Learned estimates of DFT results for real and hypothetical materials (not simulated directly).

[ML-HSE06+SOC] Al0.0625Ga0.9375N/In0.3125Al0.4375Ga0.25N on AlN(10−10) (remark: this method failed a lab check): valence band offset ΔEv (positive if lower in In₀.₃₁₂₅Al₀.₄₃₇₅Ga₀.₂₅N) = -0.17 eV
[ML-HSE06+SOC] In₀.₁₈₇₅Ga₀.₈₁₂₅As₀.₃₁₂₅P₀.₆₈₇₅/GaAs heterojunction, pseudomorphic on Zn₀.₆₂₅Cd₀.₃₇₅Se(001) (remark: this method failed a lab check): valence band offset ΔEv (positive if lower in GaAs) = -0.21 eV
[ML-HSE06+SOC] Cd₀.₉₃₇₅Zn₀.₀₆₂₅Te/Mg₀.₄₃₇₅Cd₀.₅₆₂₅Te heterojunction, pseudomorphic on CdTe(001) (remark: this method failed a lab check): valence band offset ΔEv (positive if lower in Cd₀.₅₆₂₅Mg₀.₄₃₇₅Te) = 0.29 eV
[ML-HSE06+SOC] InAs0.5625P0.4375/In0.6875Al0.3125P on In0.25Ga0.75As(001) (remark: this method failed a lab check): valence band offset ΔEv (positive if lower in In₀.₆₈₇₅Al₀.₃₁₂₅P) = 0.62 eV
[ML-HSE06+SOC] MgTe/Zn0.1875Cd0.4375Mg0.375Te on InSb(001) (remark: this method failed a lab check): valence band offset ΔEv (positive if lower in Zn₀.₁₈₇₅Cd₀.₄₃₇₅Mg₀.₃₇₅Te) = -0.48 eV
[ML-HSE06+SOC] GaAs0.3125Sb0.6875/In0.3125Al0.6875As0.625P0.375 on GaAs(001) (remark: this method failed a lab check): valence band offset ΔEv (positive if lower in In₀.₃₁₂₅Al₀.₆₈₇₅As₀.₆₂₅P₀.₃₇₅) = 1.33 eV
[ML-HSE06+SOC] Al₀.₄₃₇₅In₀.₅₆₂₅As/AlAs heterojunction, pseudomorphic on Ge(110) (remark: this method failed a lab check): valence band offset ΔEv (positive if lower in AlAs) = 0.57 eV
[ML-HSE06+SOC] Cd₀.₁₂₅Zn₀.₈₇₅Se/Ga₀.₈₁₂₅Al₀.₁₈₇₅P heterojunction, pseudomorphic on GaAs(001) (remark: this method failed a lab check): valence band offset ΔEv (positive if lower in Al₀.₁₈₇₅Ga₀.₈₁₂₅P) = -0.44 eV